Formula  Symmetry  System  Method  Result
TiMnAl2  Cmcm  -  ML-r2SCAN meta-GGA  spin polarisation at the Fermi level -24 %
BaCoIn4  Cmcm, #63  -  ML-r2SCAN meta-GGA  mean ε2 over 800–2500 nm (interband only, no Drude term) 47.6
CrOsO4  Cc, #9  300 K  ML-r2SCAN+U  lattice thermal conductivity κL for 100 nm grains 13.0 W m⁻¹ K⁻¹
Ag4PdC2  Fm-3m, #225  -  ML-r2SCAN meta-GGA  E_coh (SOC) 4.06 eV atom⁻¹